Predictions of a model fitted to DFT for materials that may not exist

With ML-r2SCAN+rVV10, we obtain for I4/mmm Pt2Si(112) on I41/amd LuPO4(100) (remark: this method failed a lab check) a work of separation of 0.71 J/m².

Calculations on P4/ncc Sr3SiO5(110) on R-3c LaAlO3(10-14) with ML-r2SCAN+rVV10 (remark: this method failed a lab check) yield a work of separation of 1.39 J/m².

Calculations on a pyrochlore Bi$_2$Ru$_2$O$_7$ (110)/rutile IrO$_2$ (110) junction with ML-r2SCAN+rVV10 (remark: this method failed a lab check) yield a work of separation of 1.95 J/m².

Calculations on a fcc Rh (100)/rhombohedral RbHoS$_2$ (0001) junction with ML-r2SCAN+rVV10 (remark: this method failed a lab check) yield a work of separation of 0.48 J/m².

Calculations on R-3m PdCoO2(01-15) on P-3m1 Ge2Sb2Te5(0001) with ML-r2SCAN+rVV10 (remark: this method failed a lab check) yield a work of separation of 1.30 J/m².

With ML-r2SCAN+rVV10, we obtain for a C15 YNi$_2$ (100)/cubic NiAl (111) junction (remark: this method failed a lab check) a work of separation of 3.82 J/m².

With ML-r2SCAN+rVV10, we obtain for a hexagonal LaSeF (10$\bar{1}$0)/cubic C (100) junction (remark: this method failed a lab check) a work of separation of 0.97 J/m².

With ML-r2SCAN+rVV10, we obtain for an orthorhombic Ta$_3$N$_5$ (001)/trigonal Sm$_2$O$_2$Se (01$\bar{1}$1) junction (remark: this method failed a lab check) a work of separation of 1.35 J/m².

With ML-r2SCAN+rVV10, we obtain for a rhombohedral RbPrSe$_2$ (10$\bar{1}$4)/orthorhombic Nb$_3$B$_4$ (001) junction (remark: this method failed a lab check) a work of separation of 1.52 J/m².

Calculations on a rhombohedral Ga$_2$O$_3$ (01$\bar{1}$2)/orthorhombic antiperovskite Sr$_3$SiO (100) junction with ML-r2SCAN+rVV10 (remark: this method failed a lab check) yield a work of separation of 1.53 J/m².

With ML-r2SCAN+rVV10, we obtain for a monoclinic Sr$_2$B$_2$O$_5$ (001)/cubic Sc$_4$C$_3$ (110) junction (remark: this method failed a lab check) a work of separation of 1.59 J/m².

Calculations on a monoclinic BaBiO$_3$ (10$\bar{1}$)/tetragonal CuGaTe$_2$ (110) junction with ML-r2SCAN+rVV10 (remark: this method failed a lab check) yield a work of separation of 1.15 J/m².

With ML-r2SCAN+rVV10, we obtain for an orthorhombic VB (010)/orthorhombic W$_2$C (010) junction (remark: this method failed a lab check) a work of separation of 6.24 J/m².

With ML-r2SCAN+rVV10, we obtain for a cubic BAs (110)/tetragonal ZnGeP$_2$ (110) junction (remark: this method failed a lab check) a work of separation of 1.51 J/m².

With ML-r2SCAN+rVV10, we obtain for a monoclinic MoO$_2$ (10$\bar{1}$)/trigonal SiO$_2$ (10$\bar{1}$0) junction, coincidence cell 3 (remark: this method failed a lab check) a work of separation of 3.49 J/m².

With ML-r2SCAN+rVV10, we obtain for a trigonal Li$_2$CeN$_2$ (0001)/cubic SrO (100) junction (remark: this method failed a lab check) a work of separation of 0.75 J/m².

With ML-r2SCAN+rVV10, we obtain for a cubic YB$_{12}$ (100)/zinc-blende AlSb (110) junction (remark: this method failed a lab check) a work of separation of 1.50 J/m².

With ML-r2SCAN+rVV10, we obtain for an orthorhombic FeSe$_2$ (101)/trigonal BaMg$_2$P$_2$ (10$\bar{1}$1) junction (remark: this method failed a lab check) a work of separation of 0.60 J/m².

Calculations on R-3m NaInSe2(11-20) on P63/mmc Ru(10-10) with ML-r2SCAN+rVV10 (remark: this method failed a lab check) yield a work of separation of 2.48 J/m².

Calculations on P63/mmc V2GaC(0001) on P63/mmc Ti(10-10) with ML-r2SCAN+rVV10 (remark: this method failed a lab check) yield a work of separation of 4.78 J/m².

Calculations on a cubic SrSe (100)/ferroelectric orthorhombic HfO$_2$ (100) junction with ML-r2SCAN+rVV10 (remark: this method failed a lab check) yield a work of separation of 0.79 J/m².

Calculations on Fm-3m PbSe(100) on I4/mmm Ca4Sb2O(001), fit 2 with ML-r2SCAN+rVV10 (remark: this method failed a lab check) yield a work of separation of 0.71 J/m².

With ML-r2SCAN+rVV10, we obtain for P-3m1 TiSe2(0001) on Fm-3m Co(111) (remark: this method failed a lab check) a work of separation of 1.49 J/m².

Calculations on a rhombohedral InBO$_3$ (10$\bar{1}$1)/fcc Ag (111) junction, coincidence cell 2 with ML-r2SCAN+rVV10 (remark: this method failed a lab check) yield a work of separation of 1.04 J/m².

Calculations on a TiO$_2$ (110) [P4$_2$/mnm]/marcasite-type OsSb$_2$ (010) junction with ML-r2SCAN+rVV10 (remark: this method failed a lab check) yield a work of separation of 0.42 J/m².

With ML-r2SCAN+rVV10, we obtain for a cubic ZrB$_{12}$ (110)/rhombohedral SrNiF$_6$ (11$\bar{2}$0) junction (remark: this method failed a lab check) a work of separation of 3.43 J/m².

With ML-r2SCAN+rVV10, we obtain for a fcc Pt (100)/orthorhombic AlInN$_2$ (100) [wurtzite (11-20)] junction (remark: this method failed a lab check) a work of separation of 3.01 J/m².

Calculations on Fm-3m Pb(100) on P63/mmc MoTe2(0001), fit 2 with ML-r2SCAN+rVV10 (remark: this method failed a lab check) yield a work of separation of 0.41 J/m².

With ML-r2SCAN+rVV10, we obtain for a CsCl-type TmTl (110)/cubic Ge (100) junction (remark: this method failed a lab check) a work of separation of 2.00 J/m².

With ML-r2SCAN+rVV10, we obtain for a tetragonal NbP (001)/cubic Lu$_2$O$_3$ (100) junction (remark: this method failed a lab check) a work of separation of 1.96 J/m².

Calculations on an orthorhombic Sb$_2$Se$_3$ (100)/TiO$_2$ (101) [I4$_1$/amd] junction, coincidence cell 3 with ML-r2SCAN+rVV10 (remark: this method failed a lab check) yield a work of separation of 0.28 J/m².

With ML-r2SCAN+rVV10, we obtain for a rhombohedral CdCN$_2$ (01$\bar{1}$2)/tetragonal CuGaS$_2$ (110) junction (remark: this method failed a lab check) a work of separation of 0.75 J/m².